These calculated values have been blurred a little, so none is exact.

If approximate DFT-HSE06 is used for the complex formed by sulfur incorporated on the nitrogen sublattice and cadmium incorporated on the gallium sublattice in GaN, the resulting E_bind (positive = bound) for (Cd(Ga)-S(N))⁺ formed from Cd(Ga)⁰ + S(N)⁺ is about -0.26 eV.
With the approximate DFT-r2SCAN functional, the Em (3D, upper bound) for indium diffusing interstitially in α-quartz GeO₂ (charge state +3) works out to 2.13 eV.
Estimated metastable ε(0/+) − Ev for silicon incorporated on the aluminum sublattice in theta-Al₂O₃ (approximate DFT-r2SCAN): 4.8 eV.
The predicted electron injection barrier shift for sample 3 of Si₀.₅Ge₀.₅ contacted by amorphous Ti₀.₃₃(Si,Ge)0.67 with the Si atom at site 1 of plane 4 (adjacent to 2 Ge and 2 Si) replaced by Ga, using approximate r²SCAN (VASP, unrelaxed), is about 0.9 eV.
Result for the complex formed by nitrogen incorporated on the oxygen sublattice and hafnium incorporated on the aluminum sublattice in rhombohedral AlLaO₃ (remark: Hf_Al–N_O(+4) has rearranged away from the named sites; Hf_Al–N_O(+4) may not be converged), approximate DFT-r2SCAN level, E_bind (positive = bound) for (Hf(Al)-N(O))⁴⁺ formed from Hf(Al)⁺ + N(O)³⁺: -0.38 eV.
The approximate DFT-HSE06 data give the migration energy barrier along the [0 0 1] direction for antimony diffusing interstitially in zircon-type ZrSiO₄ (charge state +3) as 1.7 eV.
The E_mig within the (0 0 1) plane that approximate DFT-HSE06 assigns to manganese diffusing interstitially in rhombohedral TaLiO₃ (charge state +3, unpaired electrons: 4) is 1.86 eV.
